Estimates from a network trained on simulations for possibly hypothetical materials (not simulated directly).

HfNi2B2 (space group Cmmm)
functional: ML-DFT-r2SCAN
modulus of hydrostatic compression: 247 GPa

Zr₉Ta₈SiC₇ (space group R3̄, rhombohedral)
functional: ML-DFT-r2SCAN
modulus of hydrostatic compression: 193 GPa

Ca3Pt7Ru2 (space group R-3m)
functional: ML-DFT-r2SCAN
modulus of hydrostatic compression: 163 GPa

Zr₅Ti₅Ge₆WC (space group P3̄, trigonal)
functional: ML-DFT-r2SCAN
modulus of hydrostatic compression: 147 GPa

Tl₂Zn₆In₃O₁₅ (space group P2/m, monoclinic)
functional: ML-DFT-r2SCAN
modulus of hydrostatic compression: 140 GPa

Ca₂Gd₂Co₄O₁₁ (space group P2/m, monoclinic)
functional: ML-r²SCAN+U
modulus of hydrostatic compression: 166 GPa

Co4SiCu3 (space group C2/m)
functional: ML-DFT-r2SCAN
modulus of hydrostatic compression: 189 GPa

TaFe₂Al₄ (space group I4/mmm, tetragonal)
functional: ML-DFT-r2SCAN
modulus of hydrostatic compression: 137 GPa